| Formula | Space group | Method | Single-crystal elastic constant C12 [GPa] |
|---|---|---|---|
| La$_{2}$BiIn$_{8}$ | F$\bar{4}$3m, #216 | ML-DFT (r2SCAN) | 38 |
| La3Ga3Si6Ru2 | R3m | ML-DFT (r2SCAN) | 72 |
| N$_{8}$H$_{7}$WF$_{3}$Hg | Pca2$_{1}$, #29 | ML-r2SCAN+rVV10 | 20 |
| Ga$_{3}$AsS$_{3}$ | Cm, #8 | ML-r2SCAN+rVV10 | 11 |
| Sc$_{3}$NiIn$_{2}$Sn$_{3}$ | P$\bar{6}$2m, #189 | ML-DFT (r2SCAN) | 65 |
| Sr$_{3}$Ni | P6$_{3}$/mcm, #193 | ML-r2SCAN+rVV10 | 12 |
| Ca$_{9}$Ga$_{3}$Rh$_{4}$Au$_{2}$ | P4/mmm, #123 | ML-DFT (r2SCAN) | 38 |
| La$_{3}$Pt$_{2}$Cu$_{4}$ | C2/m, #12 | ML-DFT (r2SCAN) | 80 |
| Y$_{5}$Os$_{4}$Si | P4/mmm, #123 | ML-DFT (r2SCAN) | 79 |
| Sc4Ti3Nb3Sn6 | P-42m | ML-DFT (r2SCAN) | 87 |
| Mg2Mn2O5 | Pbam | ML-r2SCAN+U | 88 |
| Co$_{7}$(TeO$_{3}$)$_{6}$Br$_{2}$ | R$\bar{3}$, #148 | ML-r2SCAN+U | 34 |
| Sr$_{9}$MnCu$_{8}$HgSe$_{3}$O$_{25}$ | C2/m, #12 | ML-r2SCAN+U | 75 |
| Ba$_{2}$SrAg$_{3}$Bi$_{4}$ | P$\bar{4}$m2, #115 | ML-r2SCAN+rVV10 | 36 |
| C7H7N2O8Pr | P-1 | ML-r2SCAN+rVV10 | 22 |
| Cu2Ga2Te3S | Fmm2 | ML-r2SCAN+rVV10 | 32 |
| YGa$_{2}$In | P6$_{3}$/mmc, #194 | ML-DFT (r2SCAN) | 49 |
| HfWGa | P$\bar{6}$2m, #189 | ML-DFT (r2SCAN) | 136 |
| Ba$_{8}$Fe$_{3}$Na | R$\bar{3}$m, #166 | ML-r2SCAN+rVV10 | 6 |
| La2Ni5SiFe2 | P4/mbm | ML-DFT (r2SCAN) | 94 |
| Mn$_{2}$Pt$_{9}$Au | P4/mmm, #123 | ML-DFT (r2SCAN) | 196 |
| CuGa$_{2}$SbSe$_{2}$ | Cmc2$_{1}$, #36 | ML-DFT (r2SCAN) | 41 |
| IrBr$_{4}$ | Fdd2, #43 | ML-r2SCAN and HSE06 | 16 |
| TaGa$_{5}$Mo$_{6}$O$_{19}$ | P$\bar{1}$, #2 | ML-DFT (r2SCAN) | 141 |